Predictions of a model fitted to DFT for real and hypothetical materials (not first-principles results)

We ran ML-r2SCAN meta-GGA on orthorhombic Te3Be2Pt (Pnma) and found that its ΔH_f is -0.42 eV per atom. We ran ML-r2SCAN meta-GGA on the (110) surface of Tl2MoO6 (Pca21) and found that its ionization potential is 7.13 eV.